# Output of a DFT surrogate (not simulated directly)

ML-r2SCAN meta-GGA gives a (111)-oriented zinc tetraphosphide surface (space group P2₁/c, No. 14) a surface energy σ of 0.62 J m-2.
an ML model of the study of adsorption in HSE06 (starting from r2SCAN's structures) predicts that a (010)-oriented In3 Ru1 Y6 surface (space group P2₁/m, No. 11) has an E_ad of H using HSE06 of -1.19 eV.
ML-r2SCAN with HSE06 band edges predicts that AuAl2 on β-Ga2O3(001) (remark: this method failed a lab check) has a φ_Bn of -0.01 eV.
ML-r2SCAN meta-GGA gives a (10-14)-oriented ordered K₀.₅Rb₀.₅BiTe₂ surface (space group R-3m, No. 166) (from the bulk band edges) an ionization potential of 4.76 eV.
ML-r2SCAN meta-GGA predicts that Fe4 Ge1 In3 Ti4 (space group Pm, No. 6) has a modulus of rigidity of 50 GPa.
ML-r2SCAN+rVV10 predicts that orthorhombic Pd₃Te₂(110)/trigonal MgBr₂(0001) (remark: this method failed a lab check) has a work of separation W_sep of 0.28 J m-2.
an ML model of the study of a defect (r2SCAN, against HSE06's band edges) gives interstitial H in LiBaAlTe3 (space group Cmcm) (remark: further charges may be stable) an energy of formation of the defect with the Fermi energy at the gap centre, in the growth limit that favours it of 1.43 eV.
ML-r2SCAN meta-GGA gives Ge–Si–Se glass (18 at.% Ge, 26 at.% Si and 56 at.% Se) (remark: a learned potential made the glass) a total dielectric constant (electronic + ionic) of 9.7.
ML-r2SCAN meta-GGA predicts that Ba1 Fe1 Ni1 P2 (space group I-4m2, No. 119) has a plasma frequency of 2.65 eV.
ML-r2SCAN meta-GGA gives Y2Mg4ScPt3 (space group R-3m) a formation energy of -0.80 eV atom⁻¹.
ML-r2SCAN+rVV10 predicts that amorphous La54W27Y19 oxide (remark: a learned potential made the glass) has a gravimetric density of 6.33 g cm⁻³.
ML-r2SCAN+rVV10 predicts that Ba at infinite dilution in gallium (space group C2/m, No. 12) has a solution energy E_sol (elemental solute reference) of 1.09 eV.
ML-HSE06 + spin-orbit coupling predicts that the Zn₀.₇₅Mg₀.₂₅Se₀.₂₅Te₀.₇₅/AlAs interface, strained to GaAs (001) (remark: this method failed a lab check) has a conduction band lineup (AlAs measured from Zn₀.₇₅Mg₀.₂₅Se₀.₂₅Te₀.₇₅) of -0.26 eV.
ML-r2SCAN meta-GGA gives Cr1 Mn3 Si4 (space group I4/mmm, No. 139) a predicted band gap E_g of 0.00 eV.
ML-r2SCAN+rVV10 with HSE06 band edges predicts that R-3m KLaTe2(0001) on P63/mmc Al5C3N(0001) has a valence band lineup (KLaTe₂ measured from Al₅C₃N) of 1.68 eV.
ML-r2SCAN+U on a learned potential's paths gives vacancy-mediated Mg self-diffusion in Mg1 Ni4 S8 (space group R-3m, No. 166) (ion charge: 2, path: the easiest) a diffusion barrier of 1.27 eV.